Predictions of a model fitted to DFT

Calculations on the GaAs(110)–TaCr₂ interface with ML-r²SCAN yield an interface energy per unit area of 1.11 J m⁻².
Calculations on the diamond(100)–Y₅Si₃ interface with ML-r²SCAN yield an interface energy per unit area of 3.45 J m⁻².
With ML-r²SCAN, we obtain for LaPd3 on CdSe(10-10) an interface energy per unit area of -0.28 J m⁻².
With ML-r²SCAN, we obtain for the ZnS(001)–TaV₂ interface an interface energy per unit area of 0.15 J m⁻².
Calculations on the GaSb(100)–VZn₃ interface with ML-r²SCAN yield an interface energy per unit area of 0.91 J m⁻².
Calculations on the 3C-SiC(110)–TiC interface with ML-r²SCAN yield an interface energy per unit area of 2.25 J m⁻².
With ML-r²SCAN, we obtain for TiPt8 on c-BN(001) an interface energy per unit area of 3.74 J m⁻².
Calculations on the 3C-SiC(110)–ZrGa interface with ML-r²SCAN yield an interface energy per unit area of 1.99 J m⁻².
Calculations on the AlGaAs₂(001)–Sc₃RuC₄ interface with ML-r²SCAN yield an interface energy per unit area of -0.23 J m⁻².
With ML-r²SCAN, we obtain for TiAl2 on diamond(001) an interface energy per unit area of 3.42 J m⁻².
With ML-r²SCAN, we obtain for the AlGaAs₂(110)–NbC interface an interface energy per unit area of 0.87 J m⁻².
Calculations on the AlP(001)–Zr₂Ni interface with ML-r²SCAN yield an interface energy per unit area of -0.31 J m⁻².
With ML-r²SCAN, we obtain for the SiGe(110)–IrTe₂ interface an interface energy per unit area of 0.42 J m⁻².
With ML-r²SCAN, we obtain for ScNiSi on H-terminated diamond(001) an interface energy per unit area of 1.75 J m⁻².
With ML-r²SCAN, we obtain for the ZnS(110)–Pt₂Sn₅ interface an interface energy per unit area of 0.90 J m⁻².
With ML-r²SCAN, we obtain for the AlGaN₂(0001̄)–HfNi₂Si₂ interface an interface energy per unit area of 0.34 J m⁻².
With ML-r²SCAN, we obtain for the InAlP₂(001)–AuGa interface an interface energy per unit area of 0.59 J m⁻².
With ML-r²SCAN, we obtain for the 6H-SiC(0001)–Tl interface an interface energy per unit area of 2.21 J m⁻².
With ML-r²SCAN, we obtain for the CdS(0001)–ScNiGa₂ interface an interface energy per unit area of -0.69 J m⁻².
With ML-r²SCAN, we obtain for the InAs(110)–Ni₃Si interface an interface energy per unit area of 1.26 J m⁻².
With ML-r²SCAN, we obtain for the AlN(0001)–Ta₂C interface an interface energy per unit area of 1.86 J m⁻².
With ML-r²SCAN, we obtain for the AlN(101̄0)–ZrMo₂ interface an interface energy per unit area of 2.07 J m⁻².
With ML-r²SCAN, we obtain for the AlSb(001)–Zr interface an interface energy per unit area of -0.38 J m⁻².
Calculations on the Ga₂AsP(001)–LaH₂ interface with ML-r²SCAN yield an interface energy per unit area of -0.84 J m⁻².
With ML-r²SCAN, we obtain for Nb3Ga2 on 3C-SiC(001) an interface energy per unit area of 2.24 J m⁻².
With ML-r²SCAN, we obtain for the CdTe(001)–RhTe interface an interface energy per unit area of 0.48 J m⁻².
Calculations on the CdSe(0001̄)–Zr₂Si interface with ML-r²SCAN yield an interface energy per unit area of -0.32 J m⁻².
With ML-r²SCAN, we obtain for the Si(100)–HfOs interface, with interfacial B an interface energy per unit area of 1.06 J m⁻².
Calculations on the 3C-SiC(100)–Ni₂In interface with ML-r²SCAN yield an interface energy per unit area of 0.94 J m⁻².
With ML-r²SCAN, we obtain for the AlN(0001)–RhAs interface an interface energy per unit area of 1.98 J m⁻².
With ML-r²SCAN, we obtain for WIr on β-Ga2O3(010) an interface energy per unit area of 2.29 J m⁻².
With ML-r²SCAN, we obtain for the ZnO(101̄0)–MoB interface an interface energy per unit area of 2.12 J m⁻².